V5Y4Rh (P4/mmm) by ML-DFT (r2SCAN) => bulk elastic modulus 71 GPa
chalcopyrite MgSiSb2, (1 1 0) slab by ML-r²SCAN+rVV10 => ionization potential 5.1 eV
Sn3GeO5 (P21), point defect B(Ge) by an ML model of the study of a defect (r²SCAN, against HSE06's band edges) (remark: further charges may be stable) => defect formation energy at mid-gap under the most favorable growth conditions 0.4 eV
Cr2Fe6Co3Ru (Fmm2) by ML-DFT (r2SCAN) => bulk elastic modulus 173 GPa
C18H20N6O10 (C2) by ML-hybrid DFT (HSE06) (remark: without LO-TO splitting) => ω_max(Γ) 3496 1/cm
Pb2RhF7 (R3) by ML-hybrid DFT (HSE06) => estimated band gap Eg 3.9 eV
BaOs on amorphous ZrO2, interfacial oxygen 4.5 nm⁻² by ML-DFT (r2SCAN) (remark: a learned potential made the glass; this method failed a lab check) => effective workfunction Φ_eff 3.5 eV
ScTi21Ga7Ni3C4 (P-3m1) by ML-DFT (r2SCAN) => bulk elastic modulus 138 GPa
Fr3In2I9 (P63/mmc), (10-11) slab, from the bulk band edges by ML-hybrid DFT (HSE06) => ionization potential 6.3 eV
WIn2ZnP3 (R3m) by ML-r²SCAN+rVV10 => estimated band gap Eg 0.0 eV
HfTiGe (I4/mmm), Ti migration by the vacancy mechanism, path: the easiest by ML-r²SCAN on a learned potential's paths => diffusion energy barrier 1.3 eV
FeNiSn (F-43m) by ML-DFT (r2SCAN) => shear modulus 50 GPa